Machine-learning estimates for possibly hypothetical materials.

* Si$_{0.63}$Mg$_{0.3}$Y$_{0.07}$O$_{1.67}$ glass: ML-HSE06 (remark: a learned potential made the glass) estimated band gap (tail states included) 5.60 eV
* Al2Mo4O9 (C2/m), neutral Mo vacancy, Mo-rich: ML-r2SCAN defect formation enthalpy ΔH$_f$ 2.09 eV
* Hf$_{0.76}$Nb$_{0.19}$Ba$_{0.05}$O$_x$ glass: ML-r2SCAN+rVV10 (remark: a learned potential made the glass) density 8.21 g/cm3
* FeSi(001) (C2/m): ML-RPBE *CO adsorption energy ΔE from RPBE -1.32 eV